Approximate values from a learned model for known or invented materials:

formula  functional  remark  static dielectric constant ε0
non-crystalline (B2O3)0.59(La2O3)0.41  ML-r²SCAN  a learned potential made the glass  13.0
non-crystalline Si0.81Ge0.19O0.819N0.787  ML-r²SCAN  a learned potential made the glass  6.69
amorphous La53Al20Si20Zr7 oxide  ML-r²SCAN  a learned potential made the glass  17.4
amorphous In35Sn31Ga30Hf4 oxide  ML-r²SCAN  a learned potential made the glass  14.7
non-crystalline C38Si36H26 (density 2.476 g/cm³)  ML-r²SCAN  a learned potential made the glass  8.8
non-crystalline (SrO)0.73(SiO2)0.27  ML-r²SCAN  a learned potential made the glass  11.7
amorphous Si27Ge9Te64  ML-r²SCAN  a learned potential made the glass  12.3
amorphous Zr75N25 oxynitride with 14% N  ML-r²SCAN  a learned potential made the glass  24.3